Neural-network predictions for known or invented materials.

[ML-r2SCAN] Co2 Sn1 Zn2 in P-3m1: largest sphere-integrated spin magnetic moment = 1.3 μB
[ML-r²SCAN+rVV10] Bi1 V1 W1 in I4/mmm: largest sphere-integrated spin magnetic moment = 0.6 μB
[ML-r²SCAN+U] O35 P4 V6 Zn10 in P1: largest sphere-integrated spin magnetic moment = 0.9 μB
[ML-r²SCAN+U] Cr2 N1 O5 Sr2 in P4/mmm: largest sphere-integrated spin magnetic moment = 1.7 μB
[ML-r²SCAN+U] Ba1 F4 Mn1 in Cmc2_1: largest sphere-integrated spin magnetic moment = 4.2 μB
[ML-r2SCAN] C1 Np1 Rh2 in R3m: largest sphere-integrated spin magnetic moment = 3.2 μB
[ML-r²SCAN+U] Cu3Ca(OH)6Cl2 in R-3m: largest sphere-integrated spin magnetic moment = 0.7 μB
[ML-r2SCAN] Ca2 Cu1 O6 Ru1 in Cm: largest sphere-integrated spin magnetic moment = 1.2 μB
[ML-r2SCAN] Ba1 Cu1 Ni1 Sb2 in I-4m2: largest sphere-integrated spin magnetic moment = 0.5 μB
[ML-r²SCAN+U] Bi2 Fe2 Ga2 O9 in Pbam: largest sphere-integrated spin magnetic moment = 3.9 μB
[ML-r2SCAN] Cr1 La1 Mg1 S4 in Imma: largest sphere-integrated spin magnetic moment = 2.8 μB
[ML-r²SCAN+U] Cs1 Ga4 O18 Sr2 V3 in P-1: largest sphere-integrated spin magnetic moment = 0.8 μB
[ML-r2SCAN] V12OAl3 in Pmmm: largest sphere-integrated spin magnetic moment = 0.9 μB
[ML-r2SCAN] Mn2ZnMg in P4/mmm: largest sphere-integrated spin magnetic moment = 3.8 μB
[ML-r2SCAN] Cr1 S6 V2 in C222: largest sphere-integrated spin magnetic moment = 2.3 μB
[ML-r²SCAN+U] Ca1 F7 Fe1 Na2 in Cmcm: largest sphere-integrated spin magnetic moment = 4.1 μB